Values estimated by a neural network for materials that may not exist

## LiAgAl2Se4 [I-4]
ML-r²SCAN results
electron effective mass: 0.238 m_e

## InMo3N5 [Amm2]
ML-r²SCAN results
bulk modulus: 159 GPa

## La2MgPt2 [P4/mbm]
ML-r²SCAN results
plasma frequency: 3.61 eV

## SrSnxTi1−xO3 (x = 0.5)–CaHfO3 heterointerface, (001) orientation, at the in-plane lattice constant of KNbO3
an ML model of a dielectric-dependent hybrid + SOC results
remark: this method failed a lab check
hole barrier from the first layer into the second: 0.10 eV

## Mn2NdSbO6 [P21/c], Ca on Mn's site, in the growth that favours it most
ML-r²SCAN with HSE06 band edges results
remark: further charges may be stable
formation energy with Fermi level in mid gap: 0.53 eV

## a-Ge0.36P0.27S0.23As0.14
ML-r²SCAN+rVV10 results
remark: a learned potential made the glass
Young's modulus: 44.2 GPa

## a-ZrO2–PtY interface
ML-r²SCAN results
remark: a learned potential made the glass
unrelaxed work of separation: 3.14 J/m²

## Ta3WRh2 [Fmm2]
ML-r²SCAN results
bulk modulus: 262 GPa

## ScZn2Ge (111) surface [P4/mmm]
ML-r²SCAN results
adsorption energy of H by r2SCAN: -0.26 eV

## amorphous Sn52Zr48 oxide
ML-r²SCAN+rVV10 results
remark: a learned potential made the glass
formation energy: -2.65 eV/atom

## PdV2O6 [C2/c], neutral oxygen vacancy, O-rich
ML-r²SCAN+U results
formation energy: 3.45 eV

## Be(0001) on BaWO4(101) (scheelite structure)
ML-r²SCAN+rVV10 results
remark: this method failed a lab check
work of separation: 0.40 J/m²

## SrYF5 [C2/c], La on Sr's site
ML-r²SCAN with HSE06 band edges results
remark: further charges may be stable
transition level above valence band (+1/0): 8.29 eV

## Ni2PdSi4 (0001) surface [R-3m]
ML-BEEF-vdW, on RPBE's structures results
adsorption energy of CO by BEEF-vdW: -0.52 eV

## a-SiO2/(Mo,Sc)Ox/a-HfO2 (Mo:Sc = 75:25 in the interlayer)
ML-r²SCAN results
remark: a learned potential made the glass; this method failed a lab check; the HfO2 is largely crystalline
threshold shift: -0.197 V

## HfZr3 (0001) surface [P-6m2]
ML-RPBE results
adsorption energy of CH3 by RPBE: -0.06 eV